Estimates for ideal, clean interfaces

Task: estimate the ML-estimated r²SCAN+rVV10 result for the hexagonal chromium aluminum carbide (10-10)/cubic thorium(IV) phosphide (110) interface (remark: this method failed a lab check: work of separation).
Answer: interfacial work of separation 1.8 J m⁻²

Q: What does ML-estimated r²SCAN+rVV10 give for Pnma CoB(001) on R-3m CdCl2(0001) (remark: this method failed a lab check: work of separation)?
A: The interfacial work of separation is 0.4 J m⁻².

Task: estimate the ML-estimated r²SCAN+rVV10 result for the hexagonal Ta2AlC(0001)/fergusonite gadolinium niobate (110) interface (remark: this method failed a lab check: work of separation).
Answer: interfacial work of separation 1.8 J m⁻²

Task: estimate the ML-estimated r²SCAN+rVV10 result for Sr(111) on TaB(111) (CrB structure) (remark: this method has passed no lab check, and failed one on pairs that react).
Answer: interfacial work of separation 2.1 J m⁻²

Q: What does ML-estimated r²SCAN+rVV10 give for Cd(0001) on O-ended PtCoO2(0001) (delafossite structure) (remark: this method has passed no lab check, and failed one on pairs that react)?
A: The interfacial work of separation is 2.4 J m⁻².

Task: estimate the ML-estimated r²SCAN+rVV10 result for the rhombohedral strontium nitride bromide (10-14)/cubic lithium selenide (110) interface.
Answer: interfacial work of separation 0.7 J m⁻²

Q: What does ML-estimated r²SCAN+rVV10 give for the hexagonal strontium(10-10)/tetragonal yttrium tetraboride (001) interface?
A: The interfacial work of separation is 3.5 J m⁻².

Q: What does ML-estimated r²SCAN+rVV10 give for the cubic trivanadium silicide (100)/orthorhombic CaTi2O4(001) interface?
A: The interfacial work of separation is 3 J m⁻².

Q: What does ML-estimated r²SCAN+rVV10 give for Fd-3m NdPt2(110) on F-43m ZnS(110) (remark: this method failed a lab check: work of separation)?
A: The interfacial work of separation is 1.6 J m⁻².

Q: What does ML-estimated r²SCAN+rVV10 give for the cubic niobium-germanium(110)/hexagonal ruthenium(0001) interface?
A: The interfacial work of separation is 4.9 J m⁻².

Q: What does ML-estimated r²SCAN+rVV10 give for the α-Ti3SiC2(0001)/tetragonal copper indium sulfide (101) interface (remark: this method failed a lab check: work of separation)?
A: The interfacial work of separation is 3.6 J m⁻².

Q: What does ML-estimated r²SCAN+rVV10 give for the hexagonal Pd2Ge(10-10)/monoclinic tantalum diarsenide (20-1) interface?
A: The interfacial work of separation is 2.3 J m⁻².

Q: What does ML-estimated r²SCAN+rVV10 give for Im-3m Ir3Ge7(100) on Fm-3m Ca(100)?
A: The interfacial work of separation is 2.3 J m⁻².

Task: estimate the ML-estimated r²SCAN+rVV10 result for the B27-TiB(001)/orthorhombic zinc orthostannate (001) [spinel (100)] interface (remark: this method failed a lab check: work of separation).
Answer: interfacial work of separation 3.2 J m⁻²

Task: estimate the ML-estimated r²SCAN+rVV10 result for the rhombohedral bismuth(01-12)/orthorhombic barium chloride (100) interface (remark: this method failed a lab check: work of separation).
Answer: interfacial work of separation 0.3 J m⁻²

Task: estimate the ML-estimated r²SCAN+rVV10 result for the cubic LaCd(100)/trigonal Co2AlSi2(11-20) interface.
Answer: interfacial work of separation 2.8 J m⁻²

Task: estimate the ML-estimated r²SCAN+rVV10 result for the tetragonal AgLaOS(001)/cubic barium zirconate (100) interface.
Answer: interfacial work of separation 1.3 J m⁻²

Task: estimate the ML-estimated r²SCAN+rVV10 result for I-42d AgInSe2(101) on Imma Ca3GeO(121).
Answer: interfacial work of separation 1.4 J m⁻²

Task: estimate the ML-estimated r²SCAN+rVV10 result for Fd-3m YPt2(110) on Fm-3m Yb(110).
Answer: interfacial work of separation 2.9 J m⁻²

Q: What does ML-estimated r²SCAN+rVV10 give for P4/mmm MnIr(112) on P63/mmc Tc(10-11)?
A: The interfacial work of separation is 4.8 J m⁻².

Q: What does ML-estimated r²SCAN+rVV10 give for the cubic SrTl(111)/perovskite lanthanum rhodate (110) interface (remark: this method failed a lab check: work of separation)?
A: The interfacial work of separation is 2.6 J m⁻².

Task: estimate the ML-estimated r²SCAN+rVV10 result for the orthorhombic scandium digermanide (021)/orthorhombic silver sulfate (011) interface (remark: this method failed a lab check: work of separation).
Answer: interfacial work of separation 1.4 J m⁻²

Task: estimate the ML-estimated r²SCAN+rVV10 result for P4/mbm YB4(110) on Pm-3m NbO(100).
Answer: interfacial work of separation 3.7 J m⁻²

Q: What does ML-estimated r²SCAN+rVV10 give for the trigonal Mg3Nb6O11(0001)/cubic hafnium oxide (111) interface?
A: The interfacial work of separation is 1.4 J m⁻².

Task: estimate the ML-estimated r²SCAN+rVV10 result for the orthorhombic BaB2Se6(001)/perovskite yttrium scandate (001) interface.
Answer: interfacial work of separation 0.5 J m⁻²

Q: What does ML-estimated r²SCAN+rVV10 give for the tetragonal Ti5Te4(110)/MAX-phase Zr2InN(0001) interface?
A: The interfacial work of separation is 2.2 J m⁻².

Task: estimate the ML-estimated r²SCAN+rVV10 result for the tetragonal niobium arsenide (001)/tetragonal NiSi3P4(100) interface (remark: this method failed a lab check: work of separation).
Answer: interfacial work of separation 3.2 J m⁻²

Task: estimate the ML-estimated r²SCAN+rVV10 result for the bcc cesium(110)/cubic cobalt aluminide (110) interface.
Answer: interfacial work of separation 0.9 J m⁻²

Q: What does ML-estimated r²SCAN+rVV10 give for the monoclinic niobium ditelluride (10-1)/bcc tungsten(110) interface?
A: The interfacial work of separation is 2 J m⁻².

Task: estimate the ML-estimated r²SCAN+rVV10 result for the orthorhombic yttrium orthoferrite (100)/cubic gallium nitride (110) interface.
Answer: interfacial work of separation 2.1 J m⁻²

Q: What does ML-estimated r²SCAN+rVV10 give for the cubic calcium(110)/cubic aluminum phosphide (100) interface (remark: this method failed a lab check: work of separation)?
A: The interfacial work of separation is 2.3 J m⁻².

Task: estimate the ML-estimated r²SCAN+rVV10 result for the trirutile magnesium antimonate (001)/matlockite-type lead fluorobromide (001) interface.
Answer: interfacial work of separation 0.4 J m⁻²